Machine-learning estimates, not calculations

Within estimated hybrid DFT (HSE06), the N–Mg complex (N_i–Mg_Sn) in rutile tin(IV) oxide (P42/mnm, No. 136) (remark: shallow levels aren't counted) is found to have a transition level above valence band (+2/+1) of 0.17 eV.